NaLi2AgO2 [Ibam, No. 72]
functional: ML-r²SCAN
cohesive energy per atom: 3.58 eV per atom

BaAl3SiP5 [C222, No. 21]
functional: ML-r2SCAN+rVV10
cohesive energy per atom: 4.35 eV per atom